Machine-learning estimates, not calculations

P2/c InNbO4(110) on Pm-3m TlCl(110) / ML-estimated r²SCAN+rVV10 / W_sep 0.85 J m⁻²
film of LaInO3 (110) on WSe2 (0001) / ML-estimated r²SCAN+rVV10 / W_sep 0.4 J m⁻²
F-43m GaP(111)B on P-3m1 CaCd2As2(0001) / ML-estimated r²SCAN+rVV10 / W_sep 1.2 J m⁻²
film of TiAl (101) on PdSi (111) / ML-estimated r²SCAN+rVV10 (remark: this method has passed no lab check, and failed one on pairs that react) / W_sep 3.02 J m⁻²
film of MgPd (111) on ScRh3 (100) / ML-estimated r²SCAN+rVV10 / W_sep 3.3 J m⁻²
film of TiB2 (0001) on TaIr3 (111) / ML-estimated r²SCAN+rVV10 / W_sep 6.06 J m⁻²
film of PdCoO2 (01-12) on CuRhO2 (10-14) / ML-estimated r²SCAN+rVV10 (remark: this method failed a lab check: work of separation) / W_sep 1.6 J m⁻²
film of Cs2S (101) on AlInN2 (010) [wurtzite (10-10)] / ML-estimated r²SCAN+rVV10 / W_sep 0.83 J m⁻²
P63/mmc Cr2AlC(10-10) on P63/mmc Ru2B3(10-10) / ML-estimated r²SCAN+rVV10 / W_sep 3.65 J m⁻²
film of HoS (100) on Cu2CdSnS4 (001) / ML-estimated r²SCAN+rVV10 (remark: this method failed a lab check: work of separation) / W_sep 1.29 J m⁻²
C2/m TaAs2(20-1) on I41md TaP(001) / ML-estimated r²SCAN+rVV10 / W_sep 4.1 J m⁻²
film of PdCu3 (111) on GeSe (100) / ML-estimated r²SCAN+rVV10 (remark: this method failed a lab check: work of separation) / W_sep 1.4 J m⁻²
film of Lu (0001) on Cu2SiS3 (010) / ML-estimated r²SCAN+rVV10 (remark: this method failed a lab check: work of separation) / W_sep 2.76 J m⁻²
C2/m Ti8Se3(001) on P63/mmc Cd(10-10) / ML-estimated r²SCAN+rVV10 / W_sep 1.98 J m⁻²
film of TiW (100) [bcc (100)] on CoAl (110) / ML-estimated r²SCAN+rVV10 / W_sep 3.87 J m⁻²
film of InS (010) on MgSc2S4 (110) / ML-estimated r²SCAN+rVV10 / W_sep 0.7 J m⁻²
film of Co2MnSi (110) on HfSi (001) / ML-estimated r²SCAN+rVV10 / W_sep 3.13 J m⁻²
Pna21 CdP2(100) on F-43m SiC(110) / ML-estimated r²SCAN+rVV10 / W_sep 1.29 J m⁻²
film of AlP (110) on BiO2 (100) / ML-estimated r²SCAN+rVV10 / W_sep 1.76 J m⁻²
C2/m NbAs2(20-1) on P-3m1 HfS2(0001) / ML-estimated r²SCAN+rVV10 (remark: this method failed a lab check: work of separation) / W_sep 0.38 J m⁻²
P-3m1 Mg3Sb2(10-11) on Fm-3m Li2Te(111) / ML-estimated r²SCAN+rVV10 / W_sep 0.6 J m⁻²
film of YAg (110) on TlF (100) / ML-estimated r²SCAN+rVV10 (remark: this method failed a lab check: work of separation) / W_sep 0.79 J m⁻²
film of Ir2P (110) on BaMoO3 (110) / ML-estimated r²SCAN+rVV10 / W_sep 2.02 J m⁻²
film of NiAl (110) on BeAl2O4 (101) / ML-estimated r²SCAN+rVV10 (remark: this method failed a lab check: a work of adhesion's change between two substrates) / W_sep 1.1 J m⁻²